Surrogate-model predictions

When P63/mmc PdTe(10-10) grown on Fm-3m GeTe(110) is calculated with surrogate r2SCAN+rVV10 (remark: this method failed a lab check: work of separation), the work of separation W_sep is 0.83 J/m². When Im-3m V(110) grown on C2/m BaBiO3(10-1) is calculated with surrogate r2SCAN+rVV10 (remark: this method failed a lab check: work of separation), the work of separation W_sep is 4.49 J/m². When F-43m GaSb(100) grown on Fmmm Cs2P3(111) is calculated with surrogate r2SCAN+rVV10, the work of separation W_sep is 0.48 J/m². We ran surrogate r2SCAN+rVV10 on Al3Sc(111) on PbF2(110) (fluorite structure) (remark: this method failed a lab check: a work of adhesion's change between two substrates) and found that its work of separation W_sep is 0.92 J/m².